Machine-learning estimates, not calculations

Q: What does estimated r2SCAN+rVV10 give for a R-3m RbTmS2(10-14)/F-43m BeTe(110) junction?
A: The work of separation is 0.46 J/m².

Task: estimate the estimated r2SCAN+rVV10 result for the Ir(001)/Mo2C(111) interface (remark: this method has passed no lab check, and failed one on pairs that react).
Answer: work of separation 4.63 J/m²

Task: estimate the estimated r2SCAN+rVV10 result for P-6m2 GaSe(0001) on P63mc CdS(11-20).
Answer: work of separation 0.24 J/m²

Q: What does estimated r2SCAN+rVV10 give for a P-42_1c Pd4Se(001)/C2/c Y2MoO6(010) junction (remark: this method failed a lab check: work of separation)?
A: The work of separation is 1.41 J/m².

Task: estimate the estimated r2SCAN+rVV10 result for a Fm-3m InTe(111)/Pm-3n Nb3Sn(100) junction.
Answer: work of separation 2.37 J/m²

Q: What does estimated r2SCAN+rVV10 give for a C2/c Ta6S(100)/P6_3/mmc Ti(0001) junction?
A: The work of separation is 4.12 J/m².

Task: estimate the estimated r2SCAN+rVV10 result for a Fm-3m Yb(100)/P6_3/mmc LiO(10-10) junction (remark: this method failed a lab check: work of separation).
Answer: work of separation 4.49 J/m²

Task: estimate the estimated r2SCAN+rVV10 result for P63mc MoN(11-20) on Pnnm FeP2(010) (remark: this method failed a lab check: work of separation).
Answer: work of separation 2.8 J/m²

Task: estimate the estimated r2SCAN+rVV10 result for a C2/m TiO(201)/F-43m AlAs(110) junction (remark: this method failed a lab check: work of separation).
Answer: work of separation 1.7 J/m²

Q: What does estimated r2SCAN+rVV10 give for I-42m NiSi3P4(102) on F-43m ScNiSb(110)?
A: The work of separation is 1.71 J/m².

Q: What does estimated r2SCAN+rVV10 give for an I4/mcm Cr5B3(112)/R-3m RbTbSe2(0001) junction (remark: this method failed a lab check: work of separation)?
A: The work of separation is 0.72 J/m².

Q: What does estimated r2SCAN+rVV10 give for F-43m AlP(100) on Fm-3m Li2S(110)?
A: The work of separation is 1.05 J/m².

Q: What does estimated r2SCAN+rVV10 give for the Ca(111)/LiYF4(101) interface (remark: this method failed a lab check: a work of adhesion's change between two substrates)?
A: The work of separation is 0.61 J/m².

Q: What does estimated r2SCAN+rVV10 give for a Cmcm ScGe(010)/F-43m CuBr(110) junction (remark: this method failed a lab check: work of separation)?
A: The work of separation is 1.12 J/m².

Q: What does estimated r2SCAN+rVV10 give for an I4/mmm Ca2ZnN2(001)/P-4m2 AlInP2(001) [zincblende (100)] junction?
A: The work of separation is 1.03 J/m².

Task: estimate the estimated r2SCAN+rVV10 result for a Fm-3m Ir(111)/I4_1/amd YSi2(001) junction.
Answer: work of separation 4.48 J/m²